Machine-learning estimates, not calculations

Q: What does ML-r2SCAN+rVV10 give for calcium chloride (110) [Pnnm] covered by rhenium(0001) [P63/mmc] (remark: this method failed a lab check: work of separation)?
A: The work of separation is 0.45 J/m².

Q: What does ML-r2SCAN+rVV10 give for silver indium telluride (110) [I-42d] covered by ZrMo2(110) [Fd-3m] (remark: this method failed a lab check: work of separation)?
A: The work of separation is 2.38 J/m².

Q: What does ML-r2SCAN+rVV10 give for YGe(010) [Cmcm] covered by niobium(100) [Im-3m]?
A: The work of separation is 2.93 J/m².

Task: estimate the ML-r2SCAN+rVV10 result for calcium tungstate (112) [I41/a] covered by iron platinum (100) [P4/mmm] (remark: this method failed a lab check: work of separation).
Answer: work of separation 1.01 J/m²

Task: estimate the ML-r2SCAN+rVV10 result for CuAl(10-1) [C2/m] covered by nickel antimonide (10-10) [P63/mmc].
Answer: work of separation 2.33 J/m²

Task: estimate the ML-r2SCAN+rVV10 result for diiron boride (001) [I4/mcm] covered by tantalum arsenide (001) [I41md].
Answer: work of separation 3.81 J/m²

Q: What does ML-r2SCAN+rVV10 give for Fm-3m TiN(100) on Fm-3m HoTe(100)?
A: The work of separation is 1.12 J/m².

Task: estimate the ML-r2SCAN+rVV10 result for lead(111) [Fm-3m] covered by chromium aluminum carbide (0001) [P63/mmc].
Answer: work of separation 2.83 J/m²

Task: estimate the ML-r2SCAN+rVV10 result for potassium antimonide (10-10) [P63/mmc] covered by ScNiBi(110) [F-43m].
Answer: work of separation 0.63 J/m²

Task: estimate the ML-r2SCAN+rVV10 result for Fd-3m Fe3O4(100) on P63/mmc Be(0001).
Answer: work of separation 1.59 J/m²

Task: estimate the ML-r2SCAN+rVV10 result for Pm-3n Nb3Sn(111) on I41/a SrWO4(001) (remark: this method failed a lab check: work of separation).
Answer: work of separation 1.5 J/m²

Q: What does ML-r2SCAN+rVV10 give for lanthanum phosphide (100) [Fm-3m] covered by Ba3P4(110) [Fdd2]?
A: The work of separation is 0.72 J/m².